## Co2 Sn1 Ti1 [Pmma, #51]
ML-DFT-r2SCAN results
real part of the dielectric constant at a wavelength of 633 nm: 7.8